Rough figures, taken from calculations and perturbed at random

cuprite Cu2O, Ni atom at an interstitial site in charge state +1, unpaired electrons: 1
functional: approximate r2SCAN
migration energy (in all three dimensions): 0.66 eV